Machine-learning estimates for possibly hypothetical materials (not first-principles results):

Fr<sub>2</sub>RbGaH<sub>6</sub> [P-3, trigonal] was studied in ML-r2SCAN + spin-orbit coupling, where its hole-band spin splitting equals 0.00 meV.
Within ML-r2SCAN + spin-orbit coupling, K<sub>2</sub>RbGaO<sub>3</sub> [C2/m, monoclinic] is found to have a hole-band spin splitting of 0.00 meV.
Zn<sub>2</sub>AsRhO<sub>6</sub> [Cmc2<sub>1</sub>, orthorhombic] was studied in ML-r2SCAN + spin-orbit coupling, where its hole-band spin splitting equals 13.79 meV.
Within ML-r2SCAN + spin-orbit coupling, KSrAsO<sub>4</sub>·8H<sub>2</sub>O [I4<sub>1</sub>md, tetragonal] is found to have a hole-band spin splitting of 0.04 meV.
Within ML-r2SCAN + spin-orbit coupling, Sr<sub>3</sub>PbSe<sub>4</sub> [Pmmm, orthorhombic] is found to have a hole-band spin splitting of 0.00 meV.
Hg<sub>2</sub>CaAlF<sub>9</sub> [Pnma, orthorhombic] was studied in ML-r2SCAN + spin-orbit coupling, where its hole-band spin splitting equals 0.00 meV.
Within ML-r2SCAN + spin-orbit coupling, MgGeTe<sub>2</sub> [R-3m, rhombohedral] is found to have a hole-band spin splitting of 0.00 meV.
Gd<sub>2</sub>OTe<sub>2</sub> [Ibam, orthorhombic] was studied in ML-r2SCAN + spin-orbit coupling, where its hole-band spin splitting equals 0.00 meV.
Within ML-r2SCAN + spin-orbit coupling, Sr<sub>3</sub>ScP<sub>3</sub> [Pnma, orthorhombic] is found to have a hole-band spin splitting of 0.00 meV.
Within ML-r2SCAN + spin-orbit coupling, CsRbZrSe3 [C2/m] is found to have a hole-band spin splitting of 0.00 meV.
H<sub>5</sub>Br<sub>2</sub>Cl<sub>3</sub> [C2/m, monoclinic] was studied in ML-r2SCAN + spin-orbit coupling, where its hole-band spin splitting equals 0.00 meV.
Within ML-r2SCAN + spin-orbit coupling, Li2MoO4 [I4/m] is found to have a hole-band spin splitting of 0.00 meV.
Within ML-r2SCAN + spin-orbit coupling, C<sub>38</sub>H<sub>8</sub>F<sub>20</sub>Co<sub>2</sub>N<sub>2</sub>O<sub>8</sub> [P-1, triclinic] is found to have a hole-band spin splitting of 0.00 meV.
Ca2AgHfO6 [P-1] was studied in ML-r2SCAN + spin-orbit coupling, where its hole-band spin splitting equals 0.00 meV.
Al<sub>2</sub>SbP [P-4m2, tetragonal] was studied in ML-r2SCAN + spin-orbit coupling, where its hole-band spin splitting equals 0.05 meV.
Ba3B2N4 [P212121] was studied in ML-r2SCAN + spin-orbit coupling, where its hole-band spin splitting equals 4.82 meV.
Within ML-r2SCAN + spin-orbit coupling, SrSnSiO<sub>5</sub> [C2/c, monoclinic] is found to have a hole-band spin splitting of 0.00 meV.
CaY<sub>2</sub>F<sub>8</sub> [C2/m, monoclinic] was studied in ML-r2SCAN + spin-orbit coupling, where its hole-band spin splitting equals 0.00 meV.
Na<sub>4</sub>Al<sub>3</sub>Si<sub>3</sub>O<sub>12</sub>F [Cmc2<sub>1</sub>, orthorhombic] was studied in ML-r2SCAN + spin-orbit coupling, where its hole-band spin splitting equals 0.01 meV.
C<sub>12</sub>H<sub>18</sub>Br<sub>4</sub>O<sub>6</sub>Np [P-1, triclinic] was studied in ML-r2SCAN + spin-orbit coupling, where its hole-band spin splitting equals 0.00 meV.
Within ML-r2SCAN + spin-orbit coupling, Pb3Hf2O9F2 [C2/c] is found to have a hole-band spin splitting of 0.00 meV.
Within ML-r2SCAN + spin-orbit coupling, Zn<sub>2</sub>AlPN<sub>4</sub> [I-4, tetragonal] is found to have a hole-band spin splitting of 1.61 meV.
SrAl<sub>2</sub>Si<sub>2</sub>O<sub>8</sub> [C2/c, monoclinic] was studied in ML-r2SCAN + spin-orbit coupling, where its hole-band spin splitting equals 0.00 meV.
Mn<sub>7</sub>H<sub>5</sub>NSSe [P2<sub>1</sub>/c, monoclinic] was studied in ML-r2SCAN + spin-orbit coupling, where its hole-band spin splitting equals 0.00 meV.
Within ML-r2SCAN + spin-orbit coupling, Li3HSe [Pm-3m] is found to have a hole-band spin splitting of 0.00 meV.
BaScSe<sub>2</sub>F [P4/mmm, tetragonal] was studied in ML-r2SCAN + spin-orbit coupling, where its hole-band spin splitting equals 0.00 meV.
Within ML-r2SCAN + spin-orbit coupling, RaZr(VO<sub>4</sub>)<sub>2</sub> [C2/m, monoclinic] is found to have a hole-band spin splitting of 0.00 meV.
Within ML-r2SCAN + spin-orbit coupling, C<sub>13</sub>H<sub>18</sub>O<sub>6</sub> [C2, monoclinic] is found to have a hole-band spin splitting of 0.01 meV.
Within ML-r2SCAN + spin-orbit coupling, Rb<sub>2</sub>HfCl<sub>4</sub>F<sub>2</sub> [C2/m, monoclinic] is found to have a hole-band spin splitting of 0.00 meV.
Within ML-r2SCAN + spin-orbit coupling, C30H44Se4 [P-1] is found to have a hole-band spin splitting of 0.00 meV.
Within ML-r2SCAN + spin-orbit coupling, CsSbS<sub>2</sub> [C2/c, monoclinic] is found to have a hole-band spin splitting of 0.00 meV.
Within ML-r2SCAN + spin-orbit coupling, Rb<sub>2</sub>TaH<sub>7</sub> [C2/c, monoclinic] is found to have a hole-band spin splitting of 0.00 meV.